Estimates for ideal, clean interfaces

- Pa3̄ PdAs₂(110) grown on Pbca PdSe₂(001): ML-predicted r2SCAN+rVV10 (remark: this method failed a lab check: work of separation) work of separation 0.6 J m⁻²
- I4₁md NbP(101) grown on R3̄m NaYS₂(0001): ML-predicted r2SCAN+rVV10 (remark: this method failed a lab check: work of separation) work of separation 0.4 J m⁻²
- BaWO₄(001) covered by Y(0001): ML-predicted r2SCAN+rVV10 (remark: this method failed a lab check: a work of adhesion's change between two substrates) work of separation 1.3 J m⁻²
- Fm-3m Au(111) on P3112 V6C5(0001): ML-predicted r2SCAN+rVV10 work of separation 3.1 J m⁻²
- Pm3̄m YZn(100) grown on I4/mmm Sr₂TiO₄(001): ML-predicted r2SCAN+rVV10 (remark: this method failed a lab check: work of separation) work of separation 1.5 J m⁻²
- I4/mmm TiAl₃(001) grown on I4̄2d ZnSnP₂(100): ML-predicted r2SCAN+rVV10 (remark: this method failed a lab check: work of separation) work of separation 2.1 J m⁻²
- Cmcm TiSi₂(010) grown on Cmc2₁ K₂S₃(010): ML-predicted r2SCAN+rVV10 (remark: this method failed a lab check: work of separation) work of separation 2.1 J m⁻²
- ZrN(110) covered by Cu₃Au(111): ML-predicted r2SCAN+rVV10 (remark: this method has passed no lab check, and failed one on pairs that react) work of separation 2.8 J m⁻²
- R3̄m PdCoO₂(011̄2) grown on I4/mmm VNi₃(112): ML-predicted r2SCAN+rVV10 work of separation 3.2 J m⁻²
- Pm-3n V3Sb(100) on I4/mmm MoSi2(001): ML-predicted r2SCAN+rVV10 work of separation 3.5 J m⁻²
- Fd3̄m LiGa(110) grown on Fd3̄m HfW₂(110): ML-predicted r2SCAN+rVV10 work of separation 3.2 J m⁻²
- Pm-3m TbHg(100) on P63/mmc Co(0001): ML-predicted r2SCAN+rVV10 work of separation 3.5 J m⁻²
- Pm3̄m LaMg(110) grown on R3̄m B₆O(011̄2): ML-predicted r2SCAN+rVV10 (remark: this method failed a lab check: work of separation) work of separation 3.4 J m⁻²
- P3̄m1 SiTe₂(011̄1) grown on Im3̄m V(111): ML-predicted r2SCAN+rVV10 work of separation 3.6 J m⁻²
- Pmn2₁ Ag₃PS₄(010) grown on Fm3̄m K₂O(111): ML-predicted r2SCAN+rVV10 work of separation 0.4 J m⁻²
- I222 Ag₂BaSnS₄(010) grown on Pmn2₁ Cu₂CdSiSe₄(010): ML-predicted r2SCAN+rVV10 work of separation 0.4 J m⁻²
- Pbam Ru5Si3(010) on Pnma NiGe(001): ML-predicted r2SCAN+rVV10 work of separation 3.1 J m⁻²
- R-3m KNdS2(10-14) on F-43m GaSb(100): ML-predicted r2SCAN+rVV10 work of separation 0.7 J m⁻²
- I4/mmm WSi₂(001) grown on P2₁3 FeSi(100): ML-predicted r2SCAN+rVV10 (remark: this method failed a lab check: work of separation) work of separation 4.6 J m⁻²
- Im3̄m W(110) grown on Fm3̄m LiBr(100): ML-predicted r2SCAN+rVV10 (remark: this method failed a lab check: work of separation) work of separation 0.4 J m⁻²
- I4/mcm Ta₅Ge₃(101) grown on P6₃mc GaN(112̄0): ML-predicted r2SCAN+rVV10 (remark: this method failed a lab check: work of separation) work of separation 2.8 J m⁻²
- Pnma SrIn₂O₄(100) grown on Cm B₄C(010): ML-predicted r2SCAN+rVV10 work of separation 3.5 J m⁻²
- InTaO₄(010) covered by Pt(111): ML-predicted r2SCAN+rVV10 (remark: this method failed a lab check: a work of adhesion's change between two substrates) work of separation 1.3 J m⁻²
- R3̄ CaMgC₂O₆(101̄4) grown on Pnma GeSe(100): ML-predicted r2SCAN+rVV10 work of separation 0.4 J m⁻²